Machine-learning estimates, not calculations

Within ML-HSE06, a B_Zr substitution next to a vacant oxygen site in m-ZrO2 (remark: shallow levels aren't counted) is found to have a position of the +2/+1 level above the VBM of 0.76 eV.
The C_Zn-V_Zn pair with charge -2 in ZnSe (F-43m) (zinc-blende) was studied in ML-predicted r2SCAN, where its migration barrier equals 2.14 eV.
One Lu atom in place of a host Mg atom as a nearest neighbour of the Li interstitial in rock-salt MgO was studied in ML-estimated HSE06, where its binding energy (positive if they attract) (Fermi level at the valence band's top) equals -0.51 eV.
A nearest-neighbor pair of an extra, interstitial C atom and Cu at a Ga site in zinc-blende GaAs was studied in ML-predicted HSE06, where its binding energy of the -2 complex equals 0.47 eV.
Within ML-predicted HSE06, C on Zn's site next to interstitial Zn in wurtzite ZnO (remark: shallow levels aren't counted) is found to have a ε(+2/+1) referenced to the valence band edge of 2.19 eV.
The Ga_Si-Ti_Si pair in β-Si3N4 was studied in ML-estimated HSE06 (remark: shallow levels aren't counted), where its E(-1/-2) − E_VBM equals 4.27 eV.
Within ML-predicted HSE06, the first-neighbour pair formed by a single F atom replacing O and an extra Al atom between lattice sites in α-Al2O3 (remark: shallow levels aren't counted) is found to have a +2/0 level, VBM-referenced of 6.43 eV.
Within ML-HSE06, Au atom at an interstitial site in the +2 charge state in monoclinic HfO2 is found to have a migration enthalpy of 3.28 eV.
Within estimated r2SCAN, As_int carrying total charge -1 in CaF2 (Fm-3m) (fluorite-type) is found to have a long-range migration barrier of 0.68 eV.
W migration by the interstitial mechanism in InGaZnO4 (P2/m) (ordered crystalline, charge +2) was studied in ML-predicted HSE06, where its migration barrier equals 1.31 eV.
A complex of carbon in place of one beryllium atom and a V_Be vacancy in wurtzite BeO was studied in ML-predicted HSE06, where its binding energy (attraction positive) for C_Be(-2) + v_Be(-2) → C_Be–v_Be(-4) equals -1.16 eV.
The first-neighbour pair formed by one Cl atom in an interstitial position and one W atom in place of a host Mo atom in molybdenite (MoS2) (P63/mmc) was studied in ML-estimated HSE06, where its binding energy with the Fermi level at mid-gap equals 0.13 eV.